# Approximate values from a learned model for materials that may not exist (not first-principles results)

When migration of the O vacancy in Ga7AgSi8O28 (P1, no. 1) (ion charge: -2, path: the easiest) is calculated with ML-HSE06 on a learned potential's paths, the migration barrier is 1.13 eV.

We ran ML-HSE06 on a learned potential's paths on migration of the Mg vacancy in Mg2MnAs2S8 (P2_1/c, no. 14) (ion charge: 2, path: the easiest) and found that its migration barrier is 1.08 eV.

When migration of the Te vacancy in SnRhTe (P-6, no. 174) (ion charge: 2, path: the easiest) is calculated with ML-r2SCAN on a learned potential's paths, the migration barrier is 1.94 eV.

We ran ML-r2SCAN+rVV10 on a learned potential's paths on migration of the Th vacancy in Th3SbAs3 (P4/nmm, no. 129) (path: the easiest) and found that its migration barrier is 2.16 eV.

When migration of the Bi vacancy in Bi2BaO4 (C2/c, no. 15) (ion charge: 3, path: the easiest) is calculated with ML-r2SCAN on a learned potential's paths, the migration barrier is 0.95 eV.

When migration of the O vacancy in SrMoO3 (strontium molybdate(IV)) (Pnma, no. 62) (path: the easiest) is calculated with ML-r2SCAN on a learned potential's paths, the migration barrier is 1.19 eV.

We ran ML-HSE06 on a learned potential's paths on migration of the Cd vacancy in InCdO2 (P-4m2, no. 115) (ion charge: 1, path: the easiest) and found that its migration barrier is 0.81 eV.

When migration of the O vacancy in Ga3Ti6KCs2O18 (P4/mmm, no. 123) (ion charge: -2, path: the easiest) is calculated with ML-HSE06 on a learned potential's paths, the migration barrier is 0.79 eV.